Neural-network predictions for materials that may not exist (not simulated directly).

At the ML-HSE06 level, Cl-site S (S_Cl) in AgBi2Se3Cl (P21/m, no. 11) (remark: further charges may be stable) shows a (−/0) charge transition level above the VBM of 0.00 eV.
According to ML-r2SCAN, Sr4Pd2Zn (P4/mmm, no. 123) has a G-modulus of 15.3 GPa.
At the ML-r²SCAN+rVV10 level, VIr3(110) [Pm-3m]/Cu(111) [Fm-3m], lattice match 4 (remark: this method failed a lab check) shows an interfacial work of separation of 3.91 J m-2.
According to ML-r2SCAN, ZnCo3Ni2 (21-30) (P6/mmm, no. 191) has a workfunction of 4.45 eV.
According to ML-r2SCAN, SrC8 (P6/mmm, no. 191) has a plasma frequency of 5.28 eV.
At the ML-HSE06 level, Cr-site As (As_Cr) in Ba2MgCrO6 (Fm-3m, no. 225) (remark: further charges may be stable) shows a (−/0) charge transition level above the VBM of 1.17 eV.
According to ML-HSE06 + spin-orbit coupling, In0.25Ga0.75As0.6875Sb0.3125/Al0.4375Ga0.5625As on In0.6875Al0.3125P(110) (remark: this method failed a lab check) has an E_v(In0.25Ga0.75As0.6875Sb0.3125) - E_v(Al0.4375Ga0.5625As) of 0.69 eV.
At the ML-r²SCAN with HSE06 band edges level, Sr-site Li (Li_Sr) in strontium zincate (SrZnO2) (Pnma, no. 62) (under the most favorable growth conditions for the defect) (remark: further charges may be stable) shows a formation energy with the Fermi level at midgap of 0.77 eV.
According to ML-r²SCAN+rVV10, H16C13N5ClO9 (P21/c) has a m_e* of 9.1 m0.
According to ML-r²SCAN+rVV10 with HSE06 band edges, a vacancy on the S sublattice (V_S) in H2CdSnSeS3 (P-1, no. 2) (under the most favorable growth conditions for the defect) (remark: further charges may be stable) has a formation energy with the Fermi level at midgap of 1.18 eV.
At the ML-r²SCAN+rVV10 level, Fm-3m ThN(100) on Im-3m W(110), fit 2 (remark: this method failed a lab check) shows an interfacial work of separation of 2.93 J m-2.
At the ML-r²SCAN+rVV10 level, Mg12BeS13 (R3, no. 146) shows a G-modulus of 24.2 GPa.
According to ML-r²SCAN with HSE06's shift, a-La0.45Hf0.31Ta0.24O1.895 (remark: a learned potential made the glass; this method failed a lab check) has an estimated Tauc bandgap E_g of 5.17 eV.
At the ML-r²SCAN+rVV10 level, the Au–Na exchange defect in NaAuP2 (C2/c, no. 15) (charge: 0) shows an energy required to interchange two atoms on nearby lattice sites of 1.58 eV.
At the ML-r²SCAN with HSE06 band edges level, O-site N (N_O) in calcium magnesium disilicate (CaMgSi2O6) (C2/c, no. 15) (remark: further charges may be stable) shows a (−/0) charge transition level above the VBM of 2.54 eV.
At the ML-r²SCAN on a learned potential's paths level, O diffusion via vacancies in K3Ca2Er3ZnO9 (P-1, no. 2) (ion charge: -2, path: the easiest) shows a migration energy barrier of 1.11 eV.
At the ML-r²SCAN with HSE06 band edges level, Cl on O's site in BaY2MgO5 (Pnma) (in the growth that favours it most) (remark: further charges may be stable) shows a formation energy with the Fermi level at midgap of 0.86 eV.
At the ML-r²SCAN+rVV10 level, Ni2InSn2Sb (R-3m, no. 166) shows a formation energy of -0.16 eV per atom.
According to ML-r²SCAN+rVV10, Ca(111) on Sr2TiO4(001) (K2NiF4 structure) (remark: this method failed a lab check) has an interfacial work of separation of 1.13 J m-2.
According to ML-r2SCAN, a neutral vacancy on the Mg sublattice (V_Mg) in Mg9Zn3Se8S4 (P1, no. 1) (at the Mg-rich extreme) has an energy of formation of 5.43 eV.
At the ML-r²SCAN+rVV10 level, SnBiSe2F (P4/nmm, no. 129) shows an estimated band gap of 0.41 eV.
According to ML-r2SCAN, TiIn2N4 (P63/mmc) has an estimated band gap of 0.00 eV.
At the ML-HSE06 + spin-orbit coupling level, Al0.625Ga0.375Sb/Zn0.5Mg0.5Te on ZnTe(001) (remark: this method failed a lab check) shows an E_v(Al0.625Ga0.375Sb) - E_v(Zn0.5Mg0.5Te) of 0.89 eV.
According to ML-r²SCANh, Pb2BiIn3S8 (C2/c, no. 15) has an estimated band gap of 1.91 eV.
According to ML-HSEsol, Ta6CN2 (Pnnm, no. 58) has a formation energy of -0.89 eV per atom.
At the ML-r2SCAN level, a crystalline MoTiN2 electrode on a-HfO2 (remark: a learned potential made the glass) shows an unrelaxed W_ad of 1.99 J m-2.
At the ML-r2SCAN level, Sr35S (P-6m2) shows an estimated band gap of 0.00 eV.
According to ML-HSE06, La2NdTlAs2Se8 (I-4m2, no. 119) has a high-frequency relative permittivity of 8.8.
At the ML-r²SCAN+rVV10 with HSE06 band edges level, monolayer HfS2 on NbSe2 (remark: this method failed a lab check) shows a Φ_Bn of 0.83 eV.
According to ML-r²SCAN with HSE06 band edges, a W5Si3/Si(001) Schottky junction (remark: this method failed a lab check) has a Φ_Bn of 0.59 eV.
According to ML-r²SCAN+U+rVV10, C2K6FeO6 (P21/c, no. 14) has a B_0 of 38.1 GPa.
According to ML-r2SCAN, a neutral vacancy on the Pt sublattice (V_Pt) in Zn14SiMo4Pt6 (Im-3m, no. 229) (at the Pt-rich extreme) has an energy of formation of 1.66 eV.